Estimates for ideal, clean interfaces

## Cu(100) grown on BaSiO₃(001)
ML-predicted r²SCAN+rVV10 results
remark: this method failed a lab check: work of separation
ideal work of separation: 0.69 J/m²

## TaBO₄(110) grown on Bi₂TeO₆(110)
ML-predicted r²SCAN+rVV10 results
ideal work of separation: 1.59 J/m²

## CaF₂(111) grown on GaAs(111)B
ML-predicted r²SCAN+rVV10 results
ideal work of separation: 0.48 J/m²

## Im-3m Mo(111) on Pnma Ni2Si(100)
ML-predicted r²SCAN+rVV10 results
ideal work of separation: 4.75 J/m²

## interface between W(110) and Mo₅Si₃(101) (W5Si3 type)
ML-predicted r²SCAN+rVV10 results
remark: this method has passed no lab check, and failed one on pairs that react
ideal work of separation: 4.99 J/m²

## Au(100) grown on BaCu₂O₂(001)
ML-predicted r²SCAN+rVV10 results
remark: this method failed a lab check: work of separation
ideal work of separation: 1.41 J/m²

## ScPt(110) grown on GdGaO₃(110)
ML-predicted r²SCAN+rVV10 results
remark: this method failed a lab check: work of separation
ideal work of separation: 1.79 J/m²

## MoC(101̄0) grown on BaCu₄S₃(010)
ML-predicted r²SCAN+rVV10 results
remark: this method failed a lab check: work of separation
ideal work of separation: 0.81 J/m²

## Pm-3m Ti3InN(111) on Pm-3m MgPd(111)
ML-predicted r²SCAN+rVV10 results
ideal work of separation: 3.11 J/m²

## WN(101̄0) grown on SrMg(110)
ML-predicted r²SCAN+rVV10 results
ideal work of separation: 2.09 J/m²

## P63/mcm Ti5Si3(10-10) on P63/mmc MnSb(10-10)
ML-predicted r²SCAN+rVV10 results
ideal work of separation: 2.71 J/m²

## CsCuO(010) grown on Ho₂O₂Se(011̄1)
ML-predicted r²SCAN+rVV10 results
ideal work of separation: 0.45 J/m²

## YB₄(100) grown on CaAgP(0001)
ML-predicted r²SCAN+rVV10 results
remark: this method failed a lab check: work of separation
ideal work of separation: 1.66 J/m²

## Cmc21 Al4CO4(010) on I-4 InPS4(100)
ML-predicted r²SCAN+rVV10 results
ideal work of separation: 1.33 J/m²

## Fd-3m Ti2C(100) on P213 FeSi(100)
ML-predicted r²SCAN+rVV10 results
remark: this method failed a lab check: work of separation
ideal work of separation: 4.46 J/m²

## TaGe₂(101̄1) grown on HoMg(100)
ML-predicted r²SCAN+rVV10 results
ideal work of separation: 3.04 J/m²

## TaGe₂(101̄1) grown on AlF₃(0001)
ML-predicted r²SCAN+rVV10 results
remark: this method failed a lab check: work of separation
ideal work of separation: 0.49 J/m²

## LaMg₃(100) grown on NbC(100)
ML-predicted r²SCAN+rVV10 results
ideal work of separation: 1.79 J/m²

## TiW(110) [bcc (110)] grown on Rb₂ZnCl₄(010)
ML-predicted r²SCAN+rVV10 results
remark: this method failed a lab check: work of separation
ideal work of separation: 0.73 J/m²

## LaCu₂(101̄1) grown on Bi₂TeO₆(010)
ML-predicted r²SCAN+rVV10 results
remark: this method failed a lab check: work of separation
ideal work of separation: 3.07 J/m²

## LiB₃O₅(100) grown on GaSb(110)
ML-predicted r²SCAN+rVV10 results
ideal work of separation: 0.48 J/m²

## Cmcm HfSi2(010) on Fd-3m ZrMo2(110)
ML-predicted r²SCAN+rVV10 results
ideal work of separation: 4.81 J/m²

## P-6m2 WC(10-10) on P-6m2 MoP(10-10)
ML-predicted r²SCAN+rVV10 results
ideal work of separation: 2.57 J/m²

## I-4 Ti3Ge(110) on Fd-3m MgSc2S4(100)
ML-predicted r²SCAN+rVV10 results
remark: this method failed a lab check: work of separation
ideal work of separation: 1.38 J/m²

## PtSb(101̄0) grown on SrMoO₄(001)
ML-predicted r²SCAN+rVV10 results
remark: this method failed a lab check: work of separation
ideal work of separation: 0.28 J/m²

## YbIn(110) grown on TiC(100)
ML-predicted r²SCAN+rVV10 results
ideal work of separation: 2.2 J/m²

## ThSe(100) grown on Sr₂Nb₅O₉(001)
ML-predicted r²SCAN+rVV10 results
ideal work of separation: 2.04 J/m²

## Nb₃B₂(110) grown on BiF₃(010)
ML-predicted r²SCAN+rVV10 results
remark: this method failed a lab check: work of separation
ideal work of separation: 2.03 J/m²

## interface between Cd(0001) and LaScO₃(100) (orthorhombic perovskite type)
ML-predicted r²SCAN+rVV10 results
remark: this method failed a lab check: a work of adhesion's change between two substrates
ideal work of separation: 0.66 J/m²

## hexagonal Co(101̄0) grown on Hf₂S(101̄0)
ML-predicted r²SCAN+rVV10 results
ideal work of separation: 3.64 J/m²

## La₂BiO₂(103) grown on Au(110)
ML-predicted r²SCAN+rVV10 results
ideal work of separation: 1.52 J/m²

## K₂HgO₂(001) grown on SrSnO₃(001)
ML-predicted r²SCAN+rVV10 results
ideal work of separation: 0.45 J/m²